Values estimated by a neural network

ML-DFT-r2SCAN run on glassy WGeLiYOxNy (W:Ge:Li:Y = 70:15:8:7, O:N = 68:32) (remark: a learned potential made the glass) finished: static dielectric constant ε0 = 14.1
ML-DFT-r2SCAN run on Na3Hf(PO4)(P2O7) [P-1], (0 1 0) surface plane finished: γ_surf = 0.51 J/m^2